Surrogate-model predictions

* 4H-SiC (space group P63mc), nearest-neighbour pair of the Se-on-C substitution and B occupying one C site: ML-estimated HSE06 neutral-state association energy 2.63 eV
* β-Ga2O3, substitutional Y on the Ga site next to S occupying one O site: ML-HSE06 binding energy for E_F pinned at the conduction band's bottom -0.36 eV
* h-BN (space group P63/mmc), complex of a Co atom at an interstitial site and an extra, interstitial F atom: ML-estimated HSE06 binding energy (positive if they attract) (between neutral defects) 5.29 eV
* β-Si3N4, nearest-neighbor pair of interstitial beryllium and germanium replacing a silicon atom: ML-predicted HSE06 binding energy of the -2 complex 1.08 eV
* cubic diamond (C), 1NN complex of B substituting for C with a single Si atom replacing C: ML-estimated HSE06 stabilization energy of the pair in B_C(-1) + Si_C(0) + h⁺ → B_C–Si_C(0) 0.29 eV
* rutile GeO2, nearest-neighbor pair of an extra, interstitial Fe atom and Te substituting for O: ML-estimated HSE06 energy released by the reaction Te_O(0) + Fe_i(0) → Te_O–Fe_i(0) 0.4 eV
* ferroelectric orthorhombic HfO2, nearest-neighbor pair of interstitial Na and a Cr atom at an interstitial site: ML-estimated HSE06 energy released by the reaction Cr_i(-2) + Na_i(-1) → Cr_i–Na_i(-3) 0.58 eV
* cubic InP (space group F-43m), 1NN complex of Cd at a site normally held by In with one Ta atom in place of a host In atom: surrogate HSE06 binding energy of the pair in charge state +1 0.61 eV